Estimates, from a fitted model

# ML-estimated Debye temperature Θ_D [K]; ML-estimated fusion temperature [kelvins]; ML-estimated average atomic volume [Å^3]
LaPtSb2: 220 1648 25.2
Yb6Eu2Si21Ir12: 300 1865 16.68
Nb3FeZr2 (P6_3/mmc, #194): 280 1728 18.55
ordered In0.5Ga0.5F3: 350 1226 13.14
Rb2H4RuCl4O4: 180 511 18.17
Ni5SnB2: 400 1414 10.63
Na10In6Sn3 (P4_2/mnm, #136): 200 682 27.4
CaNaSb (P-62m, #189): 270 1364 29.1
HfCu2Ge: 300 1446 14.67
Sr2CuTe0.96W0.04O6: 390 1700 12.46
ErAgAu4: 180 1413 18.50
Nd2Ni2In (P4/mbm, #127): 240 1248 21.7
K4Cd(GeSe3)2: 180 962 29.8
Sc0.4Zr0.6P3: 480 1460 17.20
SrCoS: 300 1625 21.2
VTlCu4 (F-43m, #216): 250 1113 13.96